Estimates from a network trained on simulations for materials that may not exist

the Cr(110)/La4Ti3O12(0001) interface was studied in ML-r2SCAN+rVV10 (remark: this method failed a lab check), where its ideal work of separation (W_sep) equals 1.59 J/m2. Within ML-r2SCAN+rVV10, the HfGeTe4(010)/HgCdTe2(100) [zincblende (110)] interface (remark: this method failed a lab check) is found to have an ideal work of separation (W_sep) of 0.19 J/m2. Within ML-r2SCAN+rVV10, the PbS(100)/Ba2TiO4(010) interface (remark: this method failed a lab check) is found to have an ideal work of separation (W_sep) of 0.59 J/m2. Pna21 BiInO3(010) on Im-3m W(110) was studied in ML-r2SCAN+rVV10 (remark: this method failed a lab check), where its ideal work of separation (W_sep) equals 3.33 J/m2. the Nb2GaC(0001)/YF3(010) interface was studied in ML-r2SCAN+rVV10 (remark: this method failed a lab check), where its ideal work of separation (W_sep) equals 0.83 J/m2. the FeRh(100)/La2SiO5(100) interface was studied in ML-r2SCAN+rVV10 (remark: this method failed a lab check), where its ideal work of separation (W_sep) equals 1.41 J/m2. the Ru2Si(010)/rhombohedral Al2O3(11-23) interface, fit 4 was studied in ML-r2SCAN+rVV10 (remark: this method failed a lab check), where its ideal work of separation (W_sep) equals 1.57 J/m2. Within ML-r2SCAN+rVV10, the hexagonal NbN(10-10)/ZnSnAs2(101) interface (remark: this method failed a lab check) is found to have an ideal work of separation (W_sep) of 0.67 J/m2. the Ra(110)/V3Sb(110) interface was studied in ML-r2SCAN+rVV10 (remark: this method failed a lab check), where its ideal work of separation (W_sep) equals 1.75 J/m2. Within ML-r2SCAN+rVV10, the Ti2O(0001)/CaMg2Bi2(10-11) interface (remark: this method failed a lab check) is found to have an ideal work of separation (W_sep) of 1.76 J/m2. Within ML-r2SCAN+rVV10, the FeNi(100)/hexagonal MgO(11-20) interface (remark: this method failed a lab check) is found to have an ideal work of separation (W_sep) of 1.65 J/m2. Within ML-r2SCAN+rVV10, the Cu(111)/La2Zr2O7(110) interface (remark: this method failed a lab check) is found to have an ideal work of separation (W_sep) of 0.72 J/m2. Within ML-r2SCAN+rVV10, the PrB6(111)/AlB2(10-11) interface, fit 3 (remark: this method failed a lab check) is found to have an ideal work of separation (W_sep) of 1.99 J/m2. the tetragonal BaTiO3(110)/ZrN(100) interface was studied in ML-r2SCAN+rVV10 (remark: this method failed a lab check), where its ideal work of separation (W_sep) equals 1.73 J/m2. the Ta3AlC2(0001)/cubic GeTe(100) interface was studied in ML-r2SCAN+rVV10 (remark: this method failed a lab check), where its ideal work of separation (W_sep) equals 2.94 J/m2. Within ML-r2SCAN+rVV10, the YGe3(010)/Cu(100) interface, fit 2 (remark: this method failed a lab check) is found to have an ideal work of separation (W_sep) of 2.89 J/m2.